# Learned estimates of DFT results for real and hypothetical materials (not simulated directly)

With ML-DFT (r2SCAN), we obtain for tetragonal MnSc₂Ge₂ in P4/mbm, no. 127 a shear modulus of 67 GPa.

Calculations on trigonal SnSeS in P3m1, no. 156 (at 300 kelvin) with ML-r2SCAN+rVV10 yield a κL (isotopically pure) of 8.7 W m-1 K-1.

Calculations on a dilute solid solution of palladium in cubic Ir in Im3̄m, no. 229 with ML-DFT (r2SCAN) yield a solution energy referenced to the solute's elemental chemical potential of 0.62 eV.

Calculations on Sn-site B in tetragonal SnBeAg₂Se₄ in I4̄, no. 82 with ML-hybrid DFT (HSE06) (remark: further charges may be stable) yield an acceptor ionization energy (0/-) of 0.09 eV.

Calculations on Mn4V2Se9S3 in P21 with ML-r2SCAN+U (remark: without LO-TO splitting) yield a highest-frequency Γ mode without LO–TO splitting of 367 cm⁻¹.

With ML-DFT (r2SCAN), we obtain for monoclinic ErScSe₃ in P2₁/m, no. 11 a me* of 0.66 mₑ.

With ML-DFT (r2SCAN), we obtain for hexagonal NbSnBaRbO₆ in P6₃mc, no. 186 a me* of 1.28 mₑ.

Calculations on a film of zinc telluride (110) on zinc fluoride (100) with ML-r2SCAN+rVV10 (remark: this method failed a lab check) yield a work of separation (WoS) of 0.43 J/m².

Calculations on a-Se-Sb-Ge-S (27 at.% Sb, 18 at.% Ge and 4 at.% S, balance Se) with ML-hybrid DFT (HSE06) (remark: a learned potential made the glass) yield an estimated band gap excluding tail states of 1.90 eV.

With ML-DFT (r2SCAN), we obtain for amorphous Co-Nb-Si alloy (19 at.% Nb and 13 at.% Si, balance Co) (remark: a learned potential made the glass) a formation energy of -0.07 eV per atom.

Calculations on bismuth oxychloride (001) grown on trigonal silica(101̄0) with ML-r2SCAN+rVV10 with HSE06 band edges yield a valence band offset (BiOCl relative to SiO₂) of 0.98 eV.

With ML-r2SCAN+rVV10, we obtain for triclinic C₁₈H₁₁N₃O₂ in P1, no. 1 a me* of 6.3 mₑ.

With ML-DFT (r2SCAN), we obtain for Mo12CoSi3 in Pmmm a shear modulus of 136 GPa.

Calculations on copper containing dissolved strontium at 750 kelvin with ML-DFT (r2SCAN) yield a ΔG_seg at grain boundaries of -1.94 eV.

With ML-r2SCAN+rVV10, we obtain for triclinic BiInZn₄Be₃S₁₀ in P1̄, no. 2 a me* of 0.85 mₑ.

With ML-r2SCAN, averaged at 300 K, over all directions, we obtain for trigonal Zn₄HgMg₇O₁₂ in P3m1, no. 156 an average hole effective mass of 2.12 mₑ.